* Zr8C2N (space group C2/m): ML-r2SCAN meta-GGA absorption cross section per particle volume (C_abs/V) for a small sphere immersed in water, 400 to 700 nm 15.9 μm²/μm³
* RbV4PO12 (space group Fdd2), at a temperature of 300 K: ML-r2SCAN+U phonon frequency below which 90% of the heat is carried 417 cm⁻¹
* Sc2HfO5 (space group Amm2): ML-DD-r2SCANH Eg^dir − Eg (DD-r2SCANH) 0.041 eV
* Sr3AlSbO7 (space group I4mm): ML-r2SCAN meta-GGA estimated minimum direct band gap 2.60 eV
* Ba3La3Sb4N3O9 (space group P1): ML-r2SCAN meta-GGA vibrational Helmholtz energy A_vib at 298 K 2 meV atom⁻¹
* MgSnAsP (space group I2_12_12_1): ML-r2SCAN meta-GGA wavenumber of the highest-lying longitudinal polar phonon 362 cm⁻¹
* TiAl4 (space group Cm): ML-r2SCAN meta-GGA Poisson's ratio ν 0.233
* Mg2In3Ga5Cu2W2 (space group P63/mmc): ML-r2SCAN meta-GGA interband contribution to ε2 at 0.5 eV 54
* La3RuGa3Ge2 (space group P-62m): ML-r2SCAN meta-GGA total density of states (TDOS) at EF 0.475 per eV per atom
* I4/mmm TaNi2(001) on P4/mmm CuAu(101): ML-r2SCAN+rVV10 minimum interfacial distance 2.40 angstrom
* MgSc3GeN5 (space group P-1): ML-r2SCAN meta-GGA magnetic moment per atom 0.000 μB per atom
* Mn2Ni5In (space group Pbam): ML-r2SCAN meta-GGA largest local moment 3.61 Bohr magnetons
* BeZnTe2 (space group Pbcn): ML-r2SCAN+rVV10 characteristic Debye temperature Θ 240 K
* Au2ZnGa (space group I4/mmm): ML-r2SCAN meta-GGA crystal binding energy relative to isolated atoms 2.90 eV/atom
* CaMn2Ru4O11 (space group C2/c): ML-r2SCAN+U second-order elastic constant C13 134 GPa
* NbW2Ge3 (space group P4/mmm): ML-r2SCAN meta-GGA largest principal value of ωp 4.95 eV